Estimates from a network trained on simulations for real and hypothetical materials (not first-principles results):

- amorphous C81H19 at 2.056 g/cm³: ML-r²SCAN+rVV10 (remark: a learned potential made the glass) Young's modulus 209 GPa
- non-crystalline Fe70Y19Co11: ML-r2SCAN (remark: a learned potential made the glass; the modulus is about 15% above a fully relaxed glass's) Young's modulus 94 GPa
- AlO1.245N0.17 glass: ML-r²SCAN+rVV10 (remark: a learned potential made the glass) Young's modulus 173 GPa
- Ge46Sb25Te29 glass: ML-r²SCAN+rVV10 (remark: a learned potential made the glass) Young's modulus 37.3 GPa
- 65ZnO·27SiO2·8WO3 glass: ML-r²SCAN+rVV10 (remark: a learned potential made the glass) Young's modulus 77 GPa
- Sb8Te55Se37 glass: ML-r²SCAN+rVV10 (remark: a learned potential made the glass) Young's modulus 18.0 GPa
- amorphous Fe60Co26B14: ML-r2SCAN (remark: a learned potential made the glass; the modulus is about 15% above a fully relaxed glass's) Young's modulus 165 GPa
- 53HfO2·21BaO·17SrO·9ZrO2 glass: ML-r²SCAN+rVV10 (remark: a learned potential made the glass) Young's modulus 86 GPa
- Sn21Se21S58 glass: ML-r²SCAN+rVV10 (remark: a learned potential made the glass) Young's modulus 17.6 GPa
- 42.2Ta2O5·30.2Bi2O3·27.6CaO glass: ML-r²SCAN+rVV10 (remark: a learned potential made the glass) Young's modulus 69 GPa
- La0.31Zr0.24Al0.23Hf0.22O0.976N0.503 glass: ML-r²SCAN+rVV10 (remark: a learned potential made the glass) Young's modulus 115 GPa
- Ge7Se57S36 glass: ML-r²SCAN+rVV10 (remark: a learned potential made the glass) Young's modulus 10.8 GPa
- non-crystalline Fe83B3P14: ML-r2SCAN (remark: a learned potential made the glass; the modulus is about 15% above a fully relaxed glass's) Young's modulus 147 GPa
- 80.9TiO2·12.8ZnO·3.2Ta2O5·3.2Al2O3 glass: ML-r²SCAN+rVV10 (remark: a learned potential made the glass) Young's modulus 121 GPa
- La0.55Hf0.2Al0.18Si0.07O1.379N0.17 glass: ML-r²SCAN+rVV10 (remark: a learned potential made the glass) Young's modulus 94 GPa
- amorphous In25Te50Se25: ML-r²SCAN+rVV10 (remark: a learned potential made the glass) Young's modulus 24.3 GPa
- amorphous In64Al26Sn10 oxide: ML-r²SCAN+rVV10 (remark: a learned potential made the glass) Young's modulus 117 GPa
- Ge47As26Se27 glass: ML-r²SCAN+rVV10 (remark: a learned potential made the glass) Young's modulus 41.6 GPa
- Mg0.57La0.24Ca0.19O0.657N0.309 glass: ML-r²SCAN+rVV10 (remark: a learned potential made the glass) Young's modulus 89 GPa
- Sb10Te34Se56 glass: ML-r²SCAN+rVV10 (remark: a learned potential made the glass) Young's modulus 17.1 GPa
- Si0.55Ca0.23Zr0.11Lu0.11O0.875N0.56 glass: ML-r²SCAN+rVV10 (remark: a learned potential made the glass) Young's modulus 114 GPa
- Zr0.86W0.14O1.748N0.261 glass: ML-r²SCAN+rVV10 (remark: a learned potential made the glass) Young's modulus 129 GPa
- 70In2O3·11.8Ga2O3·9.1HfO2·9.1GeO2 glass: ML-r²SCAN+rVV10 (remark: a learned potential made the glass) Young's modulus 110 GPa
- 79SiO2·21BaO glass: ML-r²SCAN+rVV10 (remark: a learned potential made the glass) Young's modulus 56 GPa
- 45Al2O3·35B2O3·20Sc2O3 glass: ML-r²SCAN+rVV10 (remark: a learned potential made the glass) Young's modulus 106 GPa
- Si49As18Se33 glass: ML-r²SCAN+rVV10 (remark: a learned potential made the glass) Young's modulus 39.4 GPa
- amorphous Si75Al16Ca9 oxide: ML-r²SCAN+rVV10 (remark: a learned potential made the glass) Young's modulus 71 GPa
- 37.1La2O3·48.5ZrO2·14.4In2O3 glass: ML-r²SCAN+rVV10 (remark: a learned potential made the glass) Young's modulus 97 GPa
- Si21C44H35 glass (at.%, mass density 1.553 g cm⁻³): ML-r²SCAN+rVV10 (remark: a learned potential made the glass) Young's modulus 66 GPa
- 58.5Lu2O3·30.5CaO·11B2O3 glass: ML-r²SCAN+rVV10 (remark: a learned potential made the glass) Young's modulus 103 GPa
- 79SiO2·21SrO glass: ML-r²SCAN+rVV10 (remark: a learned potential made the glass) Young's modulus 62 GPa
- amorphous Nb6Se44S50: ML-r²SCAN+rVV10 (remark: a learned potential made the glass) Young's modulus 11.9 GPa